Learned estimates of DFT results for known or invented materials

ML-r²SCAN predicts that Y9MgV2 in P4/mmm has an rms Fermi velocity ⟨v_F²⟩^(1/2) of 1.95 ×10⁵ m/s.
ML-r2SCAN+rVV10 predicts that tetragonal CuAu2GeTe4 in I-4, no. 82 has an rms Fermi velocity ⟨v_F²⟩^(1/2) of 4.52 ×10⁵ m/s.
ML-r²SCAN gives orthorhombic HfIrAl in Pnma, no. 62 an rms Fermi velocity ⟨v_F²⟩^(1/2) of 4.21 ×10⁵ m/s.
ML-r²SCAN gives Zn3RhPd in Cmcm an rms Fermi velocity ⟨v_F²⟩^(1/2) of 7.79 ×10⁵ m/s.
ML-r2SCAN+rVV10 predicts that trigonal Cs3Tl2PdBr9 in P-3m1, no. 164 has an rms Fermi velocity ⟨v_F²⟩^(1/2) of 3.71 ×10⁵ m/s.
ML-r²SCAN gives tetragonal Pt9Sn2S in P4/mmm, no. 123 an rms Fermi velocity ⟨v_F²⟩^(1/2) of 2.76 ×10⁵ m/s.
ML-r²SCAN predicts that monoclinic Y16Zr3Ge10Sb3 in Cm, no. 8 has an rms Fermi velocity ⟨v_F²⟩^(1/2) of 2.04 ×10⁵ m/s.
ML-r²SCAN gives rhombohedral Sm11Ag4In9 in R3m, no. 160 an rms Fermi velocity ⟨v_F²⟩^(1/2) of 2.35 ×10⁵ m/s.
ML-r²SCAN predicts that trigonal LuOsPd in P3m1, no. 156 has an rms Fermi velocity ⟨v_F²⟩^(1/2) of 4.53 ×10⁵ m/s.
ML-r²SCAN gives tetragonal Sc16FeCo3Rh12 in I4/mmm, no. 139 an rms Fermi velocity ⟨v_F²⟩^(1/2) of 5.15 ×10⁵ m/s.
ML-r²SCAN predicts that tetragonal Au6ZnSb in I4/mmm, no. 139 has an rms Fermi velocity ⟨v_F²⟩^(1/2) of 9.4 ×10⁵ m/s.
ML-r²SCAN gives monoclinic Ca2RhIrN6 in C2/m, no. 12 an rms Fermi velocity ⟨v_F²⟩^(1/2) of 3.05 ×10⁵ m/s.
ML-r²SCAN gives tetragonal SrBi6In2 in P4/mmm, no. 123 an rms Fermi velocity ⟨v_F²⟩^(1/2) of 8.0 ×10⁵ m/s.
ML-r²SCAN gives Yb6HfGe5C2 in P1 an rms Fermi velocity ⟨v_F²⟩^(1/2) of 1.36 ×10⁵ m/s.
ML-r²SCAN predicts that tetragonal BaMgZnIr2 in I-4m2, no. 119 has an rms Fermi velocity ⟨v_F²⟩^(1/2) of 3.88 ×10⁵ m/s.
ML-r²SCAN predicts that tetragonal Sr2Au4Zn3In in P-4m2, no. 115 has an rms Fermi velocity ⟨v_F²⟩^(1/2) of 6.88 ×10⁵ m/s.
ML-r²SCAN predicts that orthorhombic La2Si in Pnma, no. 62 has an rms Fermi velocity ⟨v_F²⟩^(1/2) of 2.44 ×10⁵ m/s.
ML-r²SCAN gives tetragonal PrRh2B2 in I4/mmm, no. 139 an rms Fermi velocity ⟨v_F²⟩^(1/2) of 6.23 ×10⁵ m/s.
ML-r²SCAN gives tetragonal Ti8IrRh3 in P4/mmm, no. 123 an rms Fermi velocity ⟨v_F²⟩^(1/2) of 4.12 ×10⁵ m/s.
ML-r²SCAN predicts that monoclinic HfLiZn11 in C2/m, no. 12 has an rms Fermi velocity ⟨v_F²⟩^(1/2) of 8.5 ×10⁵ m/s.
ML-r2SCAN+rVV10 gives Ba3CaLaY2Te6 in P1 an rms Fermi velocity ⟨v_F²⟩^(1/2) of 4.72 ×10⁵ m/s.
ML-r²SCAN predicts that monoclinic Zr8Bi2Sb in C2/m, no. 12 has an rms Fermi velocity ⟨v_F²⟩^(1/2) of 2.36 ×10⁵ m/s.
ML-r²SCAN predicts that hexagonal NbCo3B2 in P6/mmm, no. 191 has an rms Fermi velocity ⟨v_F²⟩^(1/2) of 4.27 ×10⁵ m/s.
ML-r²SCAN gives NbCaCu2 in P4/mmm an rms Fermi velocity ⟨v_F²⟩^(1/2) of 4.41 ×10⁵ m/s.